- CsHg2AlSe4 (space group P3121): ML-DFT-r2SCAN electron band mass 0.30 m_e
- LuKSiO4 (space group Pnma): ML-DFT-r2SCAN electron band mass 0.48 m_e
- Rb6SiH3I5 (space group P3m1): ML-r2SCAN+rVV10 electron band mass 1.13 m_e
- La2TeSeO3 (space group I4/m): ML-r2SCAN+rVV10 electron band mass 0.49 m_e
- Na3Ca3BiAs2 (space group P-62m): ML-r2SCAN+rVV10 electron band mass 0.230 m_e
- BaCu17Pd2O16 (space group P3221): ML-r2SCAN+U electron band mass 6.8 m_e
- Bi4Au3Pr3 (space group I-43d): ML-r2SCAN+rVV10 electron band mass 0.232 m_e
- CaYMgTaO6 (space group Pc): ML-DFT-r2SCAN electron band mass 3.3 m_e
- W3V4Nb2O18 (space group P-1): ML-r2SCAN+U electron band mass 3.5 m_e
- YKFr2Cl6 (space group Fm-3m): ML-r2SCAN+rVV10 electron band mass 1.03 m_e
- Er3CsCI6 (space group C2/m): ML-r2SCAN+rVV10 electron band mass 0.88 m_e
- C15H14O5 (space group P21): ML-DFT-r2SCAN electron band mass 8.9 m_e